Estimates for ideal, clean interfaces

| Crystal | Theory | Remark | Work of separation [J/m²] |
|---|---|---|---|
| hexagonal Ta4AlC3 (0001) with a cubic scandium monoselenide (100) overlayer | ML-estimated r2SCAN+rVV10 | - | 2.04 |
| hexagonal manganese arsenide (10-10) with a cubic NdPt2 (110) overlayer | ML-estimated r2SCAN+rVV10 | - | 2.37 |
| cubic VRh3 (100) with an orthorhombic zirconium monogermanide (110) overlayer | ML-estimated r2SCAN+rVV10 | - | 3.94 |
| trigonal platinum diselenide (0001) with a cubic PrPt2 (100) overlayer | ML-estimated r2SCAN+rVV10 | - | 1.51 |
| Fd-3m NdPt2(111) on P-62m Pd2Si(0001) | ML-estimated r2SCAN+rVV10 | - | 3.1 |
| hexagonal beryllium oxide (11-20) with a cubic calcium telluride (100) overlayer | ML-estimated r2SCAN+rVV10 | - | 0.39 |
| Cmcm ZrSi2(010) on I41/a SrWO4(112) | ML-estimated r2SCAN+rVV10 | this method failed a lab check: work of separation | 1.45 |
| orthorhombic scandium monosilicide (010) with a tetragonal dihafnium silicide (211) overlayer | ML-estimated r2SCAN+rVV10 | - | 2.92 |
| orthorhombic BaAg2 (011) with a hexagonal holmium (0001) overlayer | ML-estimated r2SCAN+rVV10 | - | 1.62 |
| tetragonal AlInAs2 (112) [zincblende (110)] with a cubic YAg (110) overlayer | ML-estimated r2SCAN+rVV10 | this method failed a lab check: work of separation | 1.78 |
| monoclinic ditellurium pentoxide (001) with a cubic germanium telluride (110) overlayer | ML-estimated r2SCAN+rVV10 | - | 0.62 |
| Pm-3m YPd3(111) on P-6m2 MoC(11-20) | ML-estimated r2SCAN+rVV10 | - | 3.77 |
| orthorhombic titanium digermanide (111) with a hexagonal Hf5Ge3 (10-11) overlayer | ML-estimated r2SCAN+rVV10 | - | 3.3 |
| tetragonal tribarium silicate (001) with a tetragonal zinc diphosphide (001) overlayer | ML-estimated r2SCAN+rVV10 | - | 1.01 |
| Im-3m Ta(100) on Ia-3 Sc2O3(100) | ML-estimated r2SCAN+rVV10 | this method failed a lab check: work of separation | 1.54 |
| rhombohedral RbLuSe2 (0001) with a cubic magnesium stannide (111) overlayer | ML-estimated r2SCAN+rVV10 | - | 0.22 |
| C2/c Ta2O5(100) on P-3m1 ZrS2(0001) | ML-estimated r2SCAN+rVV10 | - | 0.28 |
| trigonal Hf2N2S (0001) with a cubic niobium (111) overlayer | ML-estimated r2SCAN+rVV10 | this method failed a lab check: work of separation | 2.66 |
| Fm-3m CoSi2(111) on Pm-3m Cu3Au(110) | ML-estimated r2SCAN+rVV10 | - | 2.82 |
| tetragonal tetrapalladium sulfide (001) with a tantalum nitride (10-11) (P-62m) overlayer | ML-estimated r2SCAN+rVV10 | - | 3.34 |
| F-43m ZnS(110) on R-3 CaSnO3(0001) | ML-estimated r2SCAN+rVV10 | - | 0.43 |
| Pnma NiGe(001) on C2/m Ta2Te3(20-1) | ML-estimated r2SCAN+rVV10 | - | 0.68 |
| tetragonal zirconia (101) with a hexagonal Zr2InN (10-10) overlayer | ML-estimated r2SCAN+rVV10 | this method failed a lab check: work of separation | 1.03 |
| K(110) on Sr2TiO4(001) (K2NiF4 structure) | ML-estimated r2SCAN+rVV10 | this method failed a lab check: a work of adhesion's change between two substrates | 0.31 |
| cubic TbHg (110) with a cubic Ti3InN (100) overlayer | ML-estimated r2SCAN+rVV10 | - | 2.66 |
| gallium (010) in contact with molybdenum disilicide (110) (molybdenum disilicide type) | ML-estimated r2SCAN+rVV10 | this method has passed no lab check, and failed one on pairs that react | 2.31 |
| RuAl(110) on Ga2O3(100) (β-gallia structure) | ML-estimated r2SCAN+rVV10 | this method failed a lab check: a work of adhesion's change between two substrates | 1.15 |
| rhombohedral Bi4Se3 (0001) with a cubic Ti3AlN (111) overlayer | ML-estimated r2SCAN+rVV10 | - | 2.42 |
| tetragonal iron platinum (100) with a tetragonal titanium diantimonide (110) overlayer | ML-estimated r2SCAN+rVV10 | - | 3.42 |
| I4/mmm In(001) on Fm-3m Au(111) | ML-estimated r2SCAN+rVV10 | - | 1.81 |
| rhombohedral calcium cyanamide (01-12) with a rhombohedral boron subarsenide (10-11) overlayer | ML-estimated r2SCAN+rVV10 | - | 1.15 |
| tetragonal silver aluminum telluride (103) with a cubic rhodium (111) overlayer | ML-estimated r2SCAN+rVV10 | this method failed a lab check: work of separation | 2.37 |